Surrogate-model predictions

[estimated r²SCAN] WSe2 (space group P63/mmc), Hf migration by the interstitial mechanism, bulk 2H, charge +1: migration barrier = 1.75 eV
[ML-predicted HSE06] cuprite Cu2O, S interstitial migration, charge state 0: migration barrier = 0.6 eV
[ML-estimated r²SCAN] diamond-cubic C, Fe interstitial migration, charge state 0: migration barrier = 1.43 eV
[estimated r²SCAN] bixbyite Sc2O3, diffusion of the I(O)-Va(O) complex, charge state -1: migration barrier = 3.26 eV
[surrogate r²SCAN] GaP, Br interstitial migration, charge state -1: migration barrier = 0.92 eV
[ML-predicted r²SCAN] α-quartz GeO2, Mo interstitial migration, charge state +2: migration barrier = 1.34 eV
[surrogate HSE06] rhombohedral LaAlO3, Zr interstitial migration, charge state +4: migration barrier = 2.79 eV
[ML-estimated r²SCAN] CdTe, Mn interstitial migration, charge state +2: migration barrier = 0.56 eV
[ML-predicted HSE06] BeO (space group P63mc), F migration by the vacancy mechanism, wurtzite, on O's site, paired with a vacancy of O, charge -1: migration barrier = 5.39 eV
[estimated r²SCAN] anatase TiO2, Sc interstitial migration, charge state +3: migration barrier = 1.13 eV
[ML-predicted HSE06] Si, vanadium interstitial migration, charge state +1: migration barrier = 1.16 eV
[ML-predicted r²SCAN] zinc-blende ZnS, diffusion of the Si(Zn)-Va(Zn) complex, charge state 0: migration barrier = 2.11 eV